| Compound | Space group | Case | Functional | Remark | Result |
|---|---|---|---|---|---|
| MnCoC8N12 | #4 | (101) slab | ML-DFT-r2SCAN | - | ionization energy 6.45 eV |
| K2Nb3Se5I7 | #15 | (100) slab | ML-DFT-r2SCAN | - | E_surf 0.07 J/m² |
| intermetallic V16Ag27Rh9 | #62 | - | ML-DFT-HSE06 | - | predicted bandgap 0.00 eV |
| Ti3SiC2/GaAs(110) interface | - | - | ML-DFT-r2SCAN | - | interfacial energy per unit area (γ_int) -0.72 J/m² |
| KF(100)/PbSe(100) interface, fit 2 | - | - | ML-r²SCAN+rVV10 with HSE06 band edges | - | valence-band offset (KF minus PbSe) -4.39 eV |
| Ti2Cu4GeAl3 | #115 | - | ML-DFT-r2SCAN | - | unscreened plasma frequency 3.30 eV |
| Ti0.9Nb0.1O1.004N0.698 glass | - | - | ML-DFT-r2SCAN | a learned potential made the glass | static dielectric constant 36.4 |
| a-ZrO2 with a crystalline RuV overlayer | - | - | ML-DFT-r2SCAN | a learned potential made the glass | work of separation with slabs frozen at the interface geometry 3.32 J/m² |